Estimated by a model fitted to DFT

| Formula | System | Theory | Binding energy (positive if they attract) (Mn_Al(-1) + C_i(-2) → Mn_Al–C_i(-3)) [eV] |
|---|---|---|---|
| wurtzite AlN | substitutional Mn on the Al sublattice next to interstitial C | estimated HSE06 | -0.54 |